Learned estimates of DFT results for real and hypothetical materials (not simulated directly).

[ML-r2SCAN] hilgardite-type Eu2B5O9Br: bulk modulus = 79 GPa
[ML-PBEsol] CaAc3 (space group P63/mmc): bulk modulus = 20 GPa
[ML-r2SCAN] Ir2Au3Zn4 (space group P-3m1): bulk modulus = 174 GPa
[ML-r2SCAN] Nb3V9In6C8 (space group P31m): bulk modulus = 155 GPa